Surrogate-model predictions for materials that may not exist.

Within ML-GW (G₀W₀@HSE06), Cu$_3$Sn$_{11}$ (No. 8) is found to have a predicted band-gap energy of 0.39 eV.